{"compound": "Fr5BiH2", "space_group": "Cmmm, no. 65", "method": "ML-HSE06", "predicted VBM–CBM gap [eV]": 0.60}